MoLuN3 [C2/c], lutetium vacancy defect (Vac_Lu) by ML-r2SCAN with HSE06 band edges (remark: further charges may be stable) -> transition level above valence band (+1/0) 1.3 eV
TiSr2O3F2 [P4/nmm], fluorine-on-oxygen antisite defect (F_O) by ML-DD-RSH-CAM (remark: further charges may be stable) -> transition level above valence band (+1/0) 4.5 eV